A fitted model's guesses (not first-principles results)

Calculations on GaPt3Si5 (C2/c) with ML-DFT-r2SCAN yield a lowest principal unscreened plasma frequency of 4.60 eV.

With ML-DFT-r2SCAN, we obtain for CuHf2Pt4Si3 (P-4m2) a lowest principal unscreened plasma frequency of 3.05 eV.